Estimated by a model fitted to DFT

Crystal, Space group, Case, Method, Remark, Result
4H-SiC, -, La_Si-P_C pair, estimated HSE06, -, fixed-charge binding energy (q = +1) 0.2 eV
monoclinic ZrO2, -, complex of Ga on the Zr site and interstitial O, ML-estimated HSE06, shallow levels aren't counted, E(+2/+1) − E_VBM 0.54 eV
bulk 2H-MoS2, -, first-neighbour pair formed by the N_S substitutional defect and Co at an interstitial site, ML-estimated HSE06, -, binding energy for all-neutral constituents 1.78 eV
alpha-quartz SiO2, -, Be on Si's site next to Ga on Si's site, ML-HSE06, -, complex binding energy for total charge -2 -0.25 eV
rutile GeO2, -, S on the O site next to a H atom at an interstitial site, ML-predicted HSE06, shallow levels aren't counted, transition level above valence band (+5/+3) 0.25 eV
monoclinic HfO2, -, Ta on the Hf sublattice with one Ti atom in place of a host Hf atom as its nearest neighbour, ML-estimated HSE06, -, stabilization energy of the pair in Ta_Hf(+1) + Ti_Hf(-1) → Ta_Hf–Ti_Hf(0) 0.34 eV
Sc2O3, Ia-3, "S_O–V_O pair, q = +2, bixbyite", estimated HSE06, -, kinetic barrier to long-range diffusion 1.91 eV
AlN, P63mc, "As_Al–V_Al complex in charge state -1, wurtzite", ML-r2SCAN, -, activation energy for migration 2.94 eV